Predictions of a model fitted to DFT for real and hypothetical materials (not calculations):

With ML-r2SCAN and PBEsol+U, we obtain for La4MnOSe6 in P63mc a static permittivity of 24.8.
With ML-hybrid DFT (HSE06), we obtain for CdAcSbO in P4/nmm a static permittivity of 23.2.
Calculations on U2Tl7NaO10 in P-1 with ML-r2SCAN, with HSE06's ε∞ yield a static permittivity of 20.2.
With ML-r2SCAN+U, we obtain for Ga2BV3O12 in C2/m a static permittivity of 27.7.
Calculations on CaCsP in P4/nmm with ML-r2SCAN and r2SCAN+rVV10 yield a static permittivity of 11.8.
With ML-DFT (r2SCAN), we obtain for TiHf3Sr4O12 in Amm2 a static permittivity of 47.0.
With ML-r2SCAN and HSE06, we obtain for Cu7Cd10O16 in P-1 a static permittivity of 14.1.
With ML-DFT (r2SCAN), we obtain for TaOI2Br in C2/m a static permittivity of 11.8.
Calculations on Pb4NaO4Cl in P4/n with ML-r2SCAN and r2SCAN+rVV10 yield a static permittivity of 10.9.
With ML-r2SCAN and r2SCAN+rVV10, we obtain for Mg5TeSe2S2 in I-4m2 a static permittivity of 6.7.
With ML-r2SCAN+U and HSE06, we obtain for Ti2GdLaO6 in Pmc2_1 a static permittivity of 22.9.
Calculations on NaFe(SeO4)2 in C2/m with ML-r2SCAN+U, with PBEsol+U's ε∞ yield a static permittivity of 10.1.
Calculations on Cd3MgCaS5 in P-1 with ML-DFT (r2SCAN) yield a static permittivity of 11.9.
Calculations on CuNa2As in Cmcm with ML-DFT (r2SCAN) yield a static permittivity of 15.0.
Calculations on HfMnO4 in P2/c with ML-r2SCAN+U and HSE06 yield a static permittivity of 23.9.
Calculations on CaNdPN4 in P-4 with ML-DFT (r2SCAN) yield a static permittivity of 18.3.